Rb2PaMn2Tl3Te7 (space group C2/m) / ML-r²SCAN+rVV10 / hole eff. mass: 1.32 m₀
TlHfF6 (space group P-1) / ML-r²SCAN / hole eff. mass: 5.4 m₀
Ba3Y2Sn3Sb4Te12Se6 (space group P-1) / ML-r²SCAN+rVV10, without spin-orbit coupling, averaged at 300 K, over all directions / mean hole effective mass mh*: 0.69 m₀
C20H24N2O6Se2 (space group P-1) / ML-r²SCAN+rVV10 / hole eff. mass: 7.3 m₀
Rb4Y3NpS8 (space group R-3m) / ML-r²SCAN+rVV10 / hole eff. mass: 2.76 m₀
BaYBiNiO6 (space group P1) / ML-r²SCAN+U / hole eff. mass: 2.83 m₀
YZn3P3 (space group P63/mmc) / ML-r²SCAN / hole eff. mass: 0.41 m₀
Sr8Si5As3H15 (space group Pm) / ML-r²SCAN / hole eff. mass: 0.87 m₀
Ba2Zn6AsI4Br9 (space group P-1) / ML-r²SCAN+rVV10 / hole eff. mass: 1.67 m₀
Ag5BrF4 (space group I4/m) / ML-r²SCAN / hole eff. mass: 1.61 m₀
PdHf2F12 (space group P-1) / ML-r²SCAN+rVV10 / hole eff. mass: 16.4 m₀
SrSO3 (space group P21/m) / ML-r²SCAN / hole eff. mass: 2.31 m₀
Fr2NaAlF6 (space group Fm-3m) / ML-r²SCAN / hole eff. mass: 10.4 m₀
lanthanum cobaltite (LaCoO3) (space group Pm-3m) / ML-r²SCAN / hole eff. mass: 2.47 m₀
RbAcS2 (space group R-3m) / ML-r²SCAN+rVV10 / hole eff. mass: 1.79 m₀
Sr3CeRe2N8 (space group P-3m1) / ML-r²SCAN / hole eff. mass: 2.31 m₀